Rough figures, taken from calculations and perturbed at random

According to approximate hybrid DFT (HSE06), a lattice vacancy paired with Al at a substitutional site in diamond cubic silicon [Fd-3m] has a binding energy (positive if they attract) (Al_Si(-1) + v_Si(-1) → Al_Si–v_Si(-2)) of 0.93 eV.